Machine-learning estimates, not calculations

We ran ML-predicted HSE06 on Cu on the Zn sublattice paired with a single F interstitial at nearest-neighbour distance in wurtzite ZnO and found that its binding energy with pair and constituents neutral is 0.49 eV. We ran ML-estimated HSE06 on a complex of a single Zr atom replacing Hf and Fe on the Hf sublattice at nearest-neighbour separation in ferroelectric orthorhombic HfO2 and found that its binding energy associated with Fe_Hf(-2) + Zr_Hf(0) → Fe_Hf–Zr_Hf(-2) is 0.07 eV. When substitutional B on the Zr site and a single H interstitial on neighbouring sites in monoclinic ZrO2 is calculated with ML-predicted HSE06, the binding energy of the pair in charge state +1 is 0.97 eV. When the In_Cd-Re_Cd complex in zinc-blende CdTe (F-43m) is calculated with ML-predicted HSE06, the binding energy when E_F lies at the valence band's top is -0.17 eV. We ran ML-estimated HSE on interstitial vanadium paired with interstitial Cu in hexagonal La2O3 (P-3m1) and found that its binding energy of the complex (Cu_i⁺¹ + vanadium_i⁻¹ ⇌ (Cu_i-vanadium_i)⁰, > 0 is attractive) is 0.76 eV. When a single Sn atom replacing Al next to one Re atom in place of a host Al atom in wurtzite AlN is calculated with ML-predicted HSE06, the pair binding energy for a Fermi level at the conduction band's bottom is 0.31 eV. When a complex of Li at a B site and O in place of one N atom in BN (F-43m) is calculated with ML-estimated HSE06, the neutral complex dissociation energy is 6.96 eV. We ran ML-HSE06 on a single P interstitial directly beside a single Ta atom replacing In in zinc-blende InP and found that its binding energy when E_F lies at mid-gap is 0.77 eV. When a nearest-neighbor pair of a Zn atom occupying a Ga site and a Se atom occupying an O site in β-Ga2O3 (C2/m) is calculated with ML-predicted HSE06, the complex binding energy with E_F at mid-gap is 0.23 eV. When an extra, interstitial Cu atom next to an extra, interstitial Li atom in diamond cubic Si is calculated with surrogate HSE06, the binding energy (positive if they attract) (Fermi level at mid-gap) is -0.23 eV. We ran ML-predicted HSE06 on a complex of N on the S sublattice and Te substituting for S at nearest-neighbour separation in 2H-WS2 and found that its binding energy evaluated at the valence band's top is 0.18 eV. We ran ML-HSE06 on the Be_La-Y_La complex in rhombohedral LaAlO3 and found that its binding energy associated with Be_La(0) + Y_La(0) → Be_La–Y_La(0) is 0.05 eV. When N on C's site next to interstitial Be in 3C-SiC (F-43m) is calculated with surrogate HSE06, the binding energy (positive if they attract) (N_C(+1) + Be_i(+2) → N_C–Be_i(+3)) is -1.11 eV. When the Zr_Hf-V_Hf pair in zircon-type HfSiO4 is calculated with ML-HSE06, the binding energy (positive if they attract) (Zr_Hf(0) + v_Hf(+1) → Zr_Hf–v_Hf(+1)) is 0.02 eV. When Cl substituting for O next to Sc substituting for Al in α-Al2O3 is calculated with ML-predicted HSE06, the defect-pair binding energy for Cl_O(-1) + Sc_Al(-1) → Cl_O–Sc_Al(-2) is 1.39 eV. When Na on Hf's site next to Si on Zr's site in HfZrO4 (Pc) (an ordered alloy) is calculated with ML-HSE06, the binding energy (positive if they attract) (Na_Hf(-1) + Si_Zr(0) → Na_Hf–Si_Zr(-1)) is 1.26 eV. When Ag occupying one Zn site as a nearest neighbour of Br on the Se sublattice in zinc-blende ZnSe is calculated with estimated HSE06, the neutral-state association energy is 2.65 eV. We ran estimated HSE06 on a complex of lutetium substituting for gallium and zirconium on the indium site in CuAu-I ordered InGaAs2 (an ordered alloy) and found that its charge-neutral pair binding energy is 0.04 eV. When the Ge_Sn-Ti_Sn pair in tetragonal rutile SnO2 is calculated with surrogate HSE06, the binding energy (positive if they attract) (Ge_Sn(0) + Ti_Sn(0) → Ge_Sn–Ti_Sn(0)) is 0.03 eV. When Na at an interstitial site adjacent to the H_i defect in rutile TiO2 is calculated with estimated HSE06, the binding energy (positive if they attract) (H_i(+1) + Na_i(+1) → H_i–Na_i(+2)) is 0.02 eV. When Fe at a site normally held by Si paired with substitutional F on the O site at nearest-neighbour distance in α-quartz SiO2 is calculated with estimated HSE06, the binding energy (positive if they attract) (between neutral defects) is 5.48 eV. We ran surrogate HSE06 on N on C's site next to interstitial Ni in cubic diamond (C) and found that its binding energy for N_C(+1) + Ni_i(0) → N_C–Ni_i(+1) is 0.85 eV. When Si on Ge's site next to interstitial vanadium (V, which isn't a vacancy) in diamond-cubic Ge (Fd-3m) is calculated with estimated HSE06, the association energy (> 0 is attractive) for (Si$_{Ge}$-vanadium$_{i}$)$^{0}$ formed from Si$_{Ge}^{0}$ + vanadium$_{i}^{0}$ is 0.13 eV. We ran ML-predicted HSE06 on a single La atom replacing Zn in the first coordination shell of interstitial N in zinc-blende ZnS and found that its pair binding energy (La_Zn(+1) + N_i(+1) → La_Zn–N_i(+2)) is -0.17 eV.